Machine-learning estimates, not calculations

compound  functional  remark  work of separation [J m-2]
Im-3m Ra(100) on Fm-3m Rb2O(110)  surrogate r2SCAN+rVV10  this method failed a lab check: work of separation  0.7
NdHg(100) (Pm-3m)/BaSe(100) (Fm-3m) junction  surrogate r2SCAN+rVV10  this method failed a lab check: work of separation  0.9
LaCd(110) (Pm-3m)/Ti3Al(0001) (P63/mmc) junction  surrogate r2SCAN+rVV10  -  2.5
Nb3S4(10-10) (P63/m)/InSb(100) (F-43m) junction  surrogate r2SCAN+rVV10  this method failed a lab check: work of separation  1.2
La(001) on TiSi(110) (FeB structure)  surrogate r2SCAN+rVV10  this method has passed no lab check, and failed one on pairs that react  2.3
Be(0001) (P63/mmc)/Ta2Ni(110) (I4/mcm) junction  surrogate r2SCAN+rVV10  -  4.4
Fd-3m Gd2Ti2O7(100) on I222 Ag2BaSnSe4(001)  surrogate r2SCAN+rVV10  -  0.9
LaInO3(001)–RuAl(110) interface  surrogate r2SCAN+rVV10  this method failed a lab check: a work of adhesion's change between two substrates  2.2
Fd-3m LaRu2(100) on Pm-3m RuAl(100)  surrogate r2SCAN+rVV10  -  4.9
I4/mmm SrO2(001) on Pmn21 Ag3PSe4(110)  surrogate r2SCAN+rVV10  -  0.3
PdCu3(110) (Pm-3m)/LuTaO4(010) (P2/c) junction  surrogate r2SCAN+rVV10  this method failed a lab check: work of separation  0.9
CoPt(001) (P4/mmm)/Ru(10-11) (P63/mmc) junction  surrogate r2SCAN+rVV10  -  4.9
Cu3Au(100) (Pm-3m)/Th3Sb4(110) (I-43d) junction  surrogate r2SCAN+rVV10  this method failed a lab check: work of separation  2.4
ScGe(111) (Cmcm)/TbTe(100) (Fm-3m) junction  surrogate r2SCAN+rVV10  -  1.1